Output of a DFT surrogate

ML-DFT-r2SCAN predicts that the (10-4) surface of Sr6H2C2Br8O7 [P-1] (from the bulk band edges) has an ionization potential (IP) of 6.67 eV. ML-DFT-r2SCAN gives the indium titanium nitride In₃Ti₄N₈ [R3̄m, #166] a bulk modulus B_0 of 207 GPa. ML-r2SCAN+rVV10 gives BiAlTeO6 [P-31c] an effective hole mass of 0.63 m0. ML-DFT-r2SCAN gives cubic potassium metaaluminate an effective hole mass of 1.88 m0. ML-HSE06+SOC gives the interface of In₀.₆₂₅Al₀.₁₈₇₅Ga₀.₁₈₇₅P with In₀.₅Al₀.₅As₀.₆₂₅P₀.₃₇₅ (substrate: GaP(001)) (remark: this method failed a lab check) a valence band offset of In₀.₆₂₅Al₀.₁₈₇₅Ga₀.₁₈₇₅P with respect to In₀.₅Al₀.₅As₀.₆₂₅P₀.₃₇₅ of -0.24 eV. ML-DFT-r2SCAN predicts that Lu17MnAl6O36 [P1] has an electron effective mass of 21.6 m0. ML-r2SCAN with HSE06 band edges predicts that a niobium-for-titanium substitution (Nb_Ti) in rubidium thorium titanium oxide Rb₂ThTi₃O₉ [P6₂22, #180] (remark: further charges may be stable) has a (1+/0) charge transition level above the VBM of 3.73 eV. ML-r2SCAN+rVV10 with HSE06 band edges gives Fm-3m NiSi2(110) on P-3m1 BaMg2P2(10-11), fit 2 (remark: this method failed a lab check) a Schottky barrier Φ_n of 0.76 eV.